{"compound": "SrSb2O6", "space_group": "Pbcn", "system": "(100) surface, from the bulk band edges", "method": "ML-HSE", "EA [eV]": 1.46}
{"compound": "KRhGeSeS3", "space_group": "R-3, no. 148", "method": "ML-r²SCAN", "polaron mass for holes [mₑ]": 3.08}